# ML estimates for materials that may not exist

Within ML-r2SCAN+rVV10, indium tantalum niobium selenide (In2Ta2NbSe6) [R32, No. 155] is found to have a bulk modulus K of 40 GPa.